ML-r2SCAN+U gives C₂H₇MnO₈P (P2₁/c) an electron density-of-states effective mass of 9.6 mₑ. ML-r2SCAN+rVV10 predicts that CrH₁₈S₂₀ (I4/mmm) has an electron density-of-states effective mass of 5.5 mₑ. ML-r2SCAN+rVV10 predicts that SSeSr₂ (P6₃/mmc) has an electron density-of-states effective mass of 1.17 mₑ. ML-r2SCAN+rVV10 predicts that SSeSn₂ (Pmc2₁) has an electron density-of-states effective mass of 0.53 mₑ. ML-r2SCAN gives Nb₂O₁₉TeTi₆ (Cccm) an electron density-of-states effective mass of 3.1 mₑ. ML-r2SCAN+rVV10 predicts that Ce₂Cs₂CuS₆ (C2/m) has an electron density-of-states effective mass of 19.8 mₑ. ML-r2SCAN predicts that F₇Na₂ScZn (I4₁22) has an electron density-of-states effective mass of 0.85 mₑ. ML-r2SCAN+U predicts that O₈P₂WZn (P2₁/m) has an electron density-of-states effective mass of 8.5 mₑ. ML-r2SCAN+rVV10 predicts that BiLaSe₃ (P2₁/c) has an electron density-of-states effective mass of 1.50 mₑ. ML-r2SCAN+rVV10 predicts that ClCu₃F₉I₂O₁₅Zn₆ (Cmmm) has an electron density-of-states effective mass of 7.9 mₑ. ML-r2SCAN+rVV10 gives C₁₃H₉ClOSe (P2₁) an electron density-of-states effective mass of 5.9 mₑ. ML-r2SCAN+U predicts that Fe₄MnO₈ (C2/m) has an electron density-of-states effective mass of 3.8 mₑ. ML-r2SCAN+rVV10 gives K5H3F2 (C2/m) an electron density-of-states effective mass of 0.99 mₑ. ML-r2SCAN+rVV10 gives Cl₂MnO₂Sn₂ (C2/m) an electron density-of-states effective mass of 1.01 mₑ. ML-r2SCAN+rVV10 gives MnO₄Sb₂ (C2/m) an electron density-of-states effective mass of 1.01 mₑ. ML-r2SCAN+rVV10 gives Ba7Al4As9 (P4122) an electron density-of-states effective mass of 3.7 mₑ.